Surrogate-model predictions

We ran ML-predicted DFT-HSE06 on the nickel-tungsten pair (Ni_{i}–W_{In}) in bixbyite In2O3 (remark: shallow levels aren't counted) and found that its (+4/+3) thermodynamic transition level above the valence band edge is 0.97 eV.
We ran ML-estimated DFT-HSE06 on B on Al's site next to Br on N's site in wurtzite AlN (P63mc) (remark: shallow levels aren't counted) and found that its (0/-1) thermodynamic transition level above the valence band edge is 5.46 eV.
We ran ML-predicted DFT-HSE06 on the nitrogen-cadmium pair (NO–CdZr) in monoclinic ZrO2 (P21/c, no. 14) (remark: shallow levels aren't counted) and found that its (+3/+2) thermodynamic transition level above the valence band edge is 1.28 eV.
When Sb on C's site next to interstitial Fe in 4H-SiC (P63mc) is calculated with surrogate DFT-HSE06 (remark: shallow levels aren't counted), the (+3/+2) thermodynamic transition level above the valence band edge is 0.02 eV.
When the oxygen-sodium pair (O_{i}–Na_{Si}) in alpha-quartz SiO2 (P3221, no. 154) is calculated with ML-estimated DFT-HSE06 (remark: shallow levels aren't counted), the (-3/-4) thermodynamic transition level above the valence band edge is 6.67 eV.
When the sulfur-iron pair (SO–FeHf) in monoclinic HfO2 is calculated with estimated DFT-HSE06 (remark: shallow levels aren't counted), the (+5/+4) thermodynamic transition level above the valence band edge is 1.08 eV.
When the chromium-carbon pair (Cr_{i}–C_{N}) in β-Si3N4 is calculated with ML-DFT-HSE06 (remark: shallow levels aren't counted), the (+1/0) thermodynamic transition level above the valence band edge is 2.59 eV.
We ran ML-DFT-HSE06 on the scandium-silver pair (ScGa–AgGa) in β-Ga2O3 (C2/m, no. 12) (remark: shallow levels aren't counted) and found that its (-1/-2) thermodynamic transition level above the valence band edge is 1.93 eV.
When the selenium-copper pair (SeO–CuSi) in zircon (ZrSiO4) is calculated with ML-DFT-HSE06 (remark: shallow levels aren't counted), the (+4/+3) thermodynamic transition level above the valence band edge is 0.32 eV.
When interstitial Ni next to interstitial vanadium (V, which isn't a vacancy) in diamond cubic Si (Fd-3m) is calculated with ML-DFT-HSE06 (remark: shallow levels aren't counted), the (+2/+1) thermodynamic transition level above the valence band edge is 0.29 eV.
We ran ML-predicted DFT-HSE06 on Ge on Ca's site next to interstitial C in CaF2 (Fm-3m) (remark: shallow levels aren't counted) and found that its (-1/-2) thermodynamic transition level above the valence band edge is 7.98 eV.
We ran ML-estimated DFT-HSE06 on the nickel-niobium pair (Ni_{i}–Nb_{Mo}) in 2H-MoS2 (remark: shallow levels aren't counted) and found that its (0/-1) thermodynamic transition level above the valence band edge is 1.2 eV.
We ran estimated DFT-HSE06 on Fe on Si's site next to interstitial F in HfSiO4 (I41/amd) (remark: shallow levels aren't counted) and found that its (-1/-2) thermodynamic transition level above the valence band edge is 2.68 eV.
When the vacancy-molybdenum pair (VGe–MoGe) in alpha-quartz GeO2 (P3121, no. 152) is calculated with estimated DFT-HSE06 (remark: shallow levels aren't counted), the (-1/-2) thermodynamic transition level above the valence band edge is 3.88 eV.
We ran surrogate DFT-HSE06 on the tantalum-hafnium pair (TaZn–HfIn) in InGaZnO4 (indium gallium zinc oxide) (P2/m, no. 10) (ordered mixed crystal) (remark: shallow levels aren't counted) and found that its (+4/+3) thermodynamic transition level above the valence band edge is 2.22 eV.
We ran ML-predicted DFT-HSE06 on the manganese-hafnium pair (MnGa–HfGa) in wurtzite GaN (remark: shallow levels aren't counted) and found that its (+1/0) thermodynamic transition level above the valence band edge is 1.2 eV.
We ran ML-DFT-HSE06 on the fluorine-antimony pair (F_{i}–Sb_{Si}) in zinc-blende Si0.5Ge0.5 (ordered mixed crystal) (remark: shallow levels aren't counted) and found that its (+2/0) thermodynamic transition level above the valence band edge is 0.01 eV.